Na(110) on ScN(001) (rock salt structure) by ML-r2SCAN+rVV10 (remark: this method failed a lab check) => ideal work of separation (W_sep) 0.55 J m-2
Co(0001) on TaC(110) (rock salt structure) by ML-r2SCAN+rVV10 (remark: this method failed a lab check) => ideal work of separation (W_sep) 4.48 J m-2
Tl(0001)/YTaO4(010) (M′-fergusonite type) stack by ML-r2SCAN+rVV10 (remark: this method failed a lab check) => ideal work of separation (W_sep) 0.38 J m-2
Ag(111)/NaCl(001) (rock salt type) stack by ML-r2SCAN+rVV10 (remark: this method failed a lab check) => ideal work of separation (W_sep) 0.37 J m-2
Sn(100)/Na2O(111) (antifluorite type) stack by ML-r2SCAN+rVV10 (remark: this method failed a lab check) => ideal work of separation (W_sep) 0.45 J m-2
Os(0001)/SrMoO4(112) (scheelite type) stack by ML-r2SCAN+rVV10 (remark: this method failed a lab check) => ideal work of separation (W_sep) 0.94 J m-2
Re(0001)/PtCoO2(11−20) (delafossite type) stack by ML-r2SCAN+rVV10 (remark: this method failed a lab check) => ideal work of separation (W_sep) 3.30 J m-2
Cu3Au(111)/LaB6(111) (calcium hexaboride type) stack by ML-r2SCAN+rVV10 (remark: this method failed a lab check) => ideal work of separation (W_sep) 1.85 J m-2
Cu(001) on Ti-ended Ti3SiC2(0001) (312 MAX structure) by ML-r2SCAN+rVV10 (remark: this method failed a lab check) => ideal work of separation (W_sep) 4.23 J m-2
Ni(001)/Nb2O5(110) (B-type pentoxide type) stack by ML-r2SCAN+rVV10 (remark: this method failed a lab check) => ideal work of separation (W_sep) 1.52 J m-2
Fe(110) on MgB2(10−11) (aluminium diboride structure) by ML-r2SCAN+rVV10 (remark: this method failed a lab check) => ideal work of separation (W_sep) 3.50 J m-2
Au(111)/AlN(11−20) (wurtzite type) stack by ML-r2SCAN+rVV10 (remark: this method failed a lab check) => ideal work of separation (W_sep) 1.45 J m-2